ML-r²SCAN+rVV10 gives Fm-3m BaS(100) on Pnma Ca2Sn(001), fit 2 (remark: this method failed a lab check) a separation work of 0.66 J m⁻².

ML-r²SCAN+rVV10 gives Fm-3m CaSe(100) on P63/mmc YSF(10-10) (remark: this method failed a lab check) a separation work of 0.48 J m⁻².

ML-r²SCAN+rVV10 gives cubic GaSb(110) covered by orthorhombic MgB$_4$(101) (remark: this method failed a lab check) a separation work of 1.36 J m⁻².

ML-r²SCAN+rVV10 predicts that triclinic HfZrO$_4$(001) [baddeleyite (001)] covered by CsCl-type HoMg(100) (remark: this method failed a lab check) has a separation work of 2.53 J m⁻².

ML-r²SCAN+rVV10 gives orthorhombic OsP$_2$(101) covered by body-centered cubic Nb(110) (remark: this method failed a lab check) a separation work of 4.61 J m⁻².

ML-r²SCAN+rVV10 gives P42/nmc HfO2(001) on F-43m ZnTe(110) (remark: this method failed a lab check) a separation work of 0.39 J m⁻².

ML-r²SCAN+rVV10 gives Pnma Ca2GeO4(010) on Fm-3m Cu(100), fit 4 (remark: this method failed a lab check) a separation work of 1.26 J m⁻².

ML-r²SCAN+rVV10 predicts that hexagonal MoTe$_2$(0001) covered by tetragonal NaMgAs(001) (remark: this method failed a lab check) has a separation work of 0.34 J m⁻².

ML-r²SCAN+rVV10 gives fcc Cu(111) covered by α-Th(110), lattice match 2 (remark: this method failed a lab check) a separation work of 2.77 J m⁻².

ML-r²SCAN+rVV10 predicts that orthorhombic antiperovskite Ca$_3$AsN(110) covered by hexagonal Cr$_2$AlC(0001) (remark: this method failed a lab check) has a separation work of 1.54 J m⁻².

ML-r²SCAN+rVV10 predicts that I4/mcm Co2B(110) on Pnma BaH2(001) (remark: this method failed a lab check) has a separation work of 2.07 J m⁻².

ML-r²SCAN+rVV10 gives Cmcm NiB(010) on P63/mmc ScTe(10-11) (remark: this method failed a lab check) a separation work of 2.14 J m⁻².